Within ML-hybrid DFT (HSE06), interstitial S (S_i) in ordered BeSe0.25S0.75 (space group R3m) (remark: further charges may be stable) is found to have a transition level above valence band (+1/0) of 0.3 eV. Within ML-r2SCAN+U, CdMnSi2O6 (space group C2/c) is found to have a hole mass of 11 m_e. Zn2SiO4 (zinc silicate) (space group P4122) was studied in ML-DFT (r2SCAN), where its mean electron mass equals 0.3 electron masses. Within ML-r2SCAN with HSE06 band edges, HfGe on O-terminated diamond(001) (remark: this method failed a lab check) is found to have an electron barrier of 3.0 eV. Within ML-hybrid DFT (HSE06), Ba8B4IBr3N8(221) (space group P-1) (from the bulk band edges) is found to have an ionization potential of 4.0 eV. Within ML-r2SCAN+rVV10, the Fe (110)/ML ZrNCl junction is found to have a unrelaxed work of separation of 0.4 J/m². HgBiAs (space group R3m) was studied in ML-r2SCAN, quasi-harmonic to first order, where its mean linear thermal expansion at 300 K by r2SCAN equals 19 10⁻⁶/K. the Td-WTe2/ML MoSi2N4 junction was studied in ML-r2SCAN+rVV10, where its unrelaxed work of separation equals 0.3 J/m². the HfSiS/ML ZrNCl junction was studied in ML-r2SCAN+rVV10 with HSE06 band edges (remark: this method failed a lab check), where its electron barrier equals 0.3 eV. V2CoRhGe2 (space group Pm) was studied in ML-DFT (r2SCAN), where its hole mass equals 1.4 m_e. Within ML-r2SCAN+rVV10, the B-terminated aluminium diboride-type ZrB2 (0001)/CuZn (110) interface (remark: this method failed a lab check) is found to have a work of separation of 3.8 J/m². Within ML-r2SCAN+rVV10, YGe3 (021) grown on Cu (111) (remark: this method failed a lab check) is found to have a work of separation of 2.4 J/m². Within ML-DFT (r2SCAN), amorphous Ti41As36Sc17Al6 oxide (remark: a learned potential made the glass) is found to have a formation energy of -2.7 eV/atom. Within ML-DFT (r2SCAN), Zr5Ge3Ga (space group Pbcn) is found to have a predicted band gap of 0.0 eV. Ca-site Li (Li_Ca) in CaGa2O4 (calcium gallate) (space group Pna21) (Δμ at the growth limit of lowest defect ΔHf) was studied in ML-r2SCAN with HSE06 band edges (remark: further charges may be stable), where its formation energy with Fermi level in mid gap equals 1.4 eV. Within ML-DFT (r2SCAN), NaNpSe2O8 (space group P-1) is found to have a predicted band gap of 1.3 eV. Within ML-r2SCAN+rVV10, Tl5Cl5Br (space group R-3m) is found to have an energy of formation of -1.0 eV per atom. As-site Mo (Mo_As) in GaAsSe4 (space group I-4) was studied in ML-hybrid DFT (HSE06) (remark: further charges may be stable), where its transition level above valence band (+1/0) equals 0.7 eV. Ni in an interstitial position (Ni_i) in B4C (boron carbide) (space group Cm) was studied in an ML model of the study of a defect (r2SCAN, against HSE06's band edges) (remark: further charges may be stable), where its defect's formation energy in mid-gap, under the growth that favours it equals 3.1 eV. Within ML-DFT (r2SCAN), Li3MnO3 (space group P42/mnm) is found to have a shear modulus of 51 GPa. the In0.3125Al0.6875As–Hg0.125Zn0.1875Mg0.6875Se heterointerface grown on InP(001) was studied in ML-HSE06 + SOC (remark: this method failed a lab check), where its hole barrier from the first layer into the second equals 1.1 eV. Within ML-r2SCAN+U, LiSb3O6 (space group C2/c) is found to have a shear modulus of 36 GPa. Ba2PbO4 (001) grown on PbSe (100) was studied in ML-r2SCAN+rVV10 (remark: this method failed a lab check), where its work of separation equals 0.8 J/m². The (110) surface of Ba4Pd3 (space group I-43d) was studied in ML-DFT (r2SCAN), where its work function equals 2.2 eV. a-SiO2/(Be,Gd)Ox/a-HfO2 (Be:Gd = 75:25 in the interlayer) was studied in ML-DFT (r2SCAN) (remark: a learned potential made the glass; this method failed a lab check; the HfO2 is largely crystalline), where its threshold shift equals -0.09 V. Tl2PdO5 (space group Pnma) was studied in ML-DFT (r2SCAN), where its hole mass equals 2.9 m_e. Within ML-DFT (r2SCAN), GeSi2Se6 (space group P21/c) is found to have an electronic permittivity by r2SCAN of 6.0. Within ML-r2SCAN with HSE06 band edges, S-site O (O_S) in changchengite (BiIrS) (Δμ at the growth limit of lowest defect ΔHf) (remark: further charges may be stable) is found to have a formation energy with Fermi level in mid gap of 1.7 eV. Bi3InTe6 (space group R3m) was studied in ML-r2SCAN+rVV10, where its hole mass equals 0.4 m_e. Sb on top of HfSiO4, interfacial oxygen 4.5 nm⁻² was studied in ML-DFT (r2SCAN) (remark: a learned potential made the glass; this method failed a lab check), where its effective work function equals 5.0 eV. Within an ML model of a dielectric-dependent hybrid + SOC, the Ca0.5Pb0.5Zr0.25Ti0.75O3–SrZr0.5Hf0.5O3 heterointerface grown on La0.5Y0.5ScO3(001) (remark: this method failed a lab check) is found to have a hole barrier from the first layer into the second of 1.7 eV. Within ML-DFT (r2SCAN), the (001) face of Fe2SiS4 (iron silicon sulfide) (space group P-42m) is found to have a surface energy of 0.3 J/m².